Estimated by a model fitted to DFT

1. cuprite Cu2O, Ba on the Cu sublattice and a single H interstitial side by side: ML-estimated HSE06 binding energy (attraction positive) for Ba_Cu(+1) + H_i(0) → Ba_Cu–H_i(+1) 0.15 eV